Neural-network predictions for real and hypothetical materials (not calculations)

Crystal; Symmetry; System; Method; Remark; Result
HoCrSeSCl2; Pmn21, no. 31; -; ML-r2SCAN+rVV10; -; electron effective mass m* 1.24 m₀
OsP4; P-1, no. 2; -; ML-r2SCAN meta-GGA; -; high-frequency dielectric constant ε_∞ (r2SCAN) 15.1
Mg2GaPN4; I-4, no. 82; interstitial gallium; ML-HSE06 hybrid DFT; further charges may be stable; E(+/0) - E_VBM 4.06 eV
Ca8As5S; P-1, no. 2; -; ML-r2SCAN+rVV10; -; ω_p 1.27 eV
GaGe3C3N; Pmm2, no. 25; -; ML-r2SCAN meta-GGA; -; estimated band gap E_g 1.24 eV
BiPdIn4; I4/mcm; neutral In vacancy, In-rich; ML-r2SCAN meta-GGA; -; E_f 0.54 eV
BaLaF6; P-1, no. 2; -; ML-r2SCAN meta-GGA; -; shear modulus 23.6 GPa
TiAl(101) on SnO2(110) (rutile structure); -; -; ML-r2SCAN+rVV10; this method failed a lab check; separation work 3.00 J m-2